Formula & Symmetry & System & Method & Remark & Result \\
\hline
AlNa2CrF6 & P2_1/m & - & ML-r²SCAN+U shifted to the HSE06 gap & - & Δn at 589 nm 0.043 \\
Rh4OAs3 & Imm2 & - & ML-r2SCAN & - & imaginary dielectric function ε_2 (interband only) at 1 eV 20.2 \\
PbO (100) on a BaAl2Te4 (100) substrate & - & - & ML-r²SCAN+rVV10 & - & dipole potential step across the interface -0.07 eV \\
Cr4Fe2CoPt & P4/mmm & - & ML-r2SCAN & - & ρ_0 × λ 11.7 ×10⁻¹⁶ Ω m² \\
MnCr4Co3F24 & P-1 & evaluated at temperature T = 300 K & ML-r²SCAN+U & - & tunnelling contribution as a percentage of thermal conductivity 14.0 \\
Sr3Al2F12 & Pnnm & V on Al's site, in the growth that favours it most & ML-r²SCAN with HSE06 band edges & further charges may be stable & energy of formation for net charge -1 with the electron chemical potential at the VBM 6.74 eV \\
Sc4Bi6Se10S5 & P-1 & - & ML-r²SCAN shifted to the HSE06 gap & - & n at 589 nm 4.26 \\
P42/mnm RuO2(100) on R3c BiFeO3(11-20) & - & - & ML-r²SCAN+rVV10 with HSE06 band edges & this method failed a lab check & Schottky barrier Φ_p 1.72 eV \\
SrScSn & P4/nmm & - & ML-r2SCAN & - & imaginary dielectric function ε_2 (interband only) at 2 eV 15.6 \\
Ti36Al29N24Si11 glass (density 2.542 g/cm³) & - & - & ML-r²SCAN+rVV10 & a learned potential made the glass; the potential biases the coordination & average CN 6.4 \\
MnAlAg4Au10 & Pbam & - & ML-r2SCAN & - & smallest principal Drude plasma energy ħω_p 5.62 eV \\
AlVTe2 & P2_1/c & - & ML-r²SCAN+rVV10 & - & electron density-of-states effective mass 2.8 m₀ \\
DyIrIn5 & P4/mmm & (112) surface & ML-r2SCAN & - & directionally averaged tensile surface stress 2.16 N/m \\
KSb2S4 & P-1 & - & ML-r2SCAN & - & E_g (r2SCAN, no SOC) 1.56 eV \\
Pr2Co2Ag & C2/c & - & ML-r2SCAN & - & transverse wave speed c_T 1.67 km/s \\
Rh3Ir2Cu & Cmmm & - & ML-r2SCAN & - & imaginary dielectric function ε_2 (interband only) at 2 eV 32.9 \\